{"formula": "amorphous Sc0.7Si0.3O1.65 on monolayer MoS2", "xc": "ML-r²SCAN with hybrid band edges", "remark": "a learned potential made the glass; this method failed a lab check", "electron barrier from MoS₂ into Sc₀.₇Si₀.₃O₁.₆₅ [eV]": 2.7}
{"formula": "a-Nb₀.₉Nd₀.₁O₂.₄/MoTe₂ monolayer interface", "xc": "ML-r²SCAN with hybrid band edges", "remark": "a learned potential made the glass; this method failed a lab check; 4f levels left out", "electron barrier from MoTe₂ into Nb₀.₉Nd₀.₁O₂.₄ [eV]": -0.1}
{"formula": "amorphous P2Si2O9 on InAs", "xc": "ML-r²SCAN with hybrid band edges", "remark": "a learned potential made the glass; this method failed a lab check", "electron barrier from InAs into P₂Si₂O₉ [eV]": 5.1}
{"formula": "a-Si₀.₈Hf₀.₂O₁.₇₁N₀.₁₉/GaN interface", "xc": "ML-r²SCAN with hybrid band edges", "remark": "a learned potential made the glass; this method failed a lab check", "electron barrier from GaN into Si₀.₈Hf₀.₂O₁.₇₁N₀.₁₉ [eV]": 3.4}
{"formula": "a-La₀.₆Ba₀.₄O₁.₃/MoS₂ monolayer interface", "xc": "ML-r²SCAN with hybrid band edges", "remark": "a learned potential made the glass; this method failed a lab check", "electron barrier from MoS₂ into La₀.₆Ba₀.₄O₁.₃ [eV]": 3.4}
{"formula": "a-Sc₂Si₂O₇/3C-SiC interface", "xc": "ML-r²SCAN with hybrid band edges", "remark": "a learned potential made the glass; this method failed a lab check", "electron barrier from 3C-SiC into Sc₂Si₂O₇ [eV]": 3.0}
{"formula": "a-Ta₀.₆La₀.₄O₂.₁/GaN interface", "xc": "ML-r²SCAN with hybrid band edges", "remark": "a learned potential made the glass; this method failed a lab check", "electron barrier from GaN into Ta₀.₆La₀.₄O₂.₁ [eV]": 1.7}
{"formula": "amorphous Si0.8Ti0.2O2 on 4H-SiC", "xc": "ML-r²SCAN with hybrid band edges", "remark": "a learned potential made the glass; this method failed a lab check", "electron barrier from 4H-SiC into Si₀.₈Ti₀.₂O₂ [eV]": 1.5}
{"formula": "a-Mg₀.₅La₀.₅O₁.₀₇N₀.₁₂/InAlAs₂ interface", "xc": "ML-r²SCAN with hybrid band edges", "remark": "a learned potential made the glass; this method failed a lab check", "electron barrier from InAlAs₂ into Mg₀.₅La₀.₅O₁.₀₇N₀.₁₂ [eV]": 1.5}
{"formula": "a-Ga₀.₈Ho₀.₂O₁.₅/Si interface", "xc": "ML-r²SCAN with hybrid band edges", "remark": "a learned potential made the glass; this method failed a lab check; 4f levels left out", "electron barrier from Si into Ga₀.₈Ho₀.₂O₁.₅ [eV]": -0.1}
{"formula": "amorphous Sn0.7B0.3Te1.85 on Ga2AsP", "xc": "ML-r²SCAN with hybrid band edges", "remark": "a learned potential made the glass; this method failed a lab check", "electron barrier from Ga₂AsP into Sn₀.₇B₀.₃Te₁.₈₅ [eV]": 0.7}
{"formula": "a-Ta₀.₉Sn₀.₁O₂.₄₅/4H-SiC interface", "xc": "ML-r²SCAN with hybrid band edges", "remark": "a learned potential made the glass; this method failed a lab check", "electron barrier from 4H-SiC into Ta₀.₉Sn₀.₁O₂.₄₅ [eV]": 0.3}
{"formula": "a-HfBeO₃/GaN interface", "xc": "ML-r²SCAN with hybrid band edges", "remark": "a learned potential made the glass; this method failed a lab check", "electron barrier from GaN into HfBeO₃ [eV]": 2.2}
{"formula": "a-TiO₂/3C-SiC interface", "xc": "ML-r²SCAN with hybrid band edges", "remark": "a learned potential made the glass; this method failed a lab check", "electron barrier from 3C-SiC into TiO₂ [eV]": 0.7}
{"formula": "a-Al₀.₆B₀.₄O₁.₅/4H-SiC interface", "xc": "ML-r²SCAN with hybrid band edges", "remark": "a learned potential made the glass; this method failed a lab check", "electron barrier from 4H-SiC into Al₀.₆B₀.₄O₁.₅ [eV]": 1.7}
{"formula": "a-Sn₀.₆Al₀.₄O₁.₈/WS₂ monolayer interface", "xc": "ML-r²SCAN with hybrid band edges", "remark": "a learned potential made the glass; this method failed a lab check", "electron barrier from WS₂ into Sn₀.₆Al₀.₄O₁.₈ [eV]": -1.0}
{"formula": "amorphous Ti0.9Nb0.1O1.49N0.37 on SiGe", "xc": "ML-r²SCAN with hybrid band edges", "remark": "a learned potential made the glass; this method failed a lab check", "electron barrier from SiGe into Ti₀.₉Nb₀.₁O₁.₄₉N₀.₃₇ [eV]": 0.2}
{"formula": "amorphous Sc0.6Y0.4O1.5 on SiGe", "xc": "ML-r²SCAN with hybrid band edges", "remark": "a learned potential made the glass; this method failed a lab check", "electron barrier from SiGe into Sc₀.₆Y₀.₄O₁.₅ [eV]": 2.1}
{"formula": "a-Nd₀.₆Ti₀.₄O₁.₇/InSb interface", "xc": "ML-r²SCAN with hybrid band edges", "remark": "a learned potential made the glass; this method failed a lab check; 4f levels left out", "electron barrier from InSb into Nd₀.₆Ti₀.₄O₁.₇ [eV]": 2.8}
{"formula": "a-Ta₀.₆Al₀.₄O₂.₁/4H-SiC interface", "xc": "ML-r²SCAN with hybrid band edges", "remark": "a learned potential made the glass; this method failed a lab check", "electron barrier from 4H-SiC into Ta₀.₆Al₀.₄O₂.₁ [eV]": 0.5}
{"formula": "a-MgZrO₃/GaN interface", "xc": "ML-r²SCAN with hybrid band edges", "remark": "a learned potential made the glass; this method failed a lab check", "electron barrier from GaN into MgZrO₃ [eV]": 1.5}
{"formula": "a-Nb₀.₇Ga₀.₃O₂.₂/GaN interface", "xc": "ML-r²SCAN with hybrid band edges", "remark": "a learned potential made the glass; this method failed a lab check", "electron barrier from GaN into Nb₀.₇Ga₀.₃O₂.₂ [eV]": 1.0}
{"formula": "amorphous Zn0.6Si0.4O1.4 on InGaAs2", "xc": "ML-r²SCAN with hybrid band edges", "remark": "a learned potential made the glass; this method failed a lab check", "electron barrier from InGaAs₂ into Zn₀.₆Si₀.₄O₁.₄ [eV]": 2.0}
{"formula": "a-Al₀.₉Hf₀.₁O₁.₅₅/Si interface", "xc": "ML-r²SCAN with hybrid band edges", "remark": "a learned potential made the glass; this method failed a lab check", "electron barrier from Si into Al₀.₉Hf₀.₁O₁.₅₅ [eV]": 1.6}